# Properties predicted by machine learning for materials that may not exist (not simulated directly)

crystal & space group & functional & result \\
\hline
tetragonal BeIn$_{2}$S$_{4}$ & P-42m, tetragonal & ML-r2SCAN+rVV10 & estimated least direct gap with spin-orbit coupling 2.1 eV \\
monoclinic LiBa$_{3}$Pb$_{3}$ & C2/m, monoclinic & ML-r2SCAN+rVV10 & rms Fermi velocity 3.1 ×10⁵ m/s \\
ScCuRu2B & P4/mmm & ML-DFT-r2SCAN & reflectance (dip in reflectance) 47 % \\
monoclinic ordered Zn$_{0.5}$Mg$_{0.5}$GeO$_{3}$ & C2/c, monoclinic & ML-DFT-r2SCAN & refractive index 1.8 \\